Properties predicted by machine learning for possibly hypothetical materials (not simulated directly)

Ba4SnBi4 [P42/nmc]; ML-r2SCAN+rVV10; enthalpy of formation -0.97 eV atom⁻¹
tetragonal TiNi₇Sb₇As₇Ru₂ [I4/mmm, No. 139]; ML-r2SCAN; enthalpy of formation -0.28 eV atom⁻¹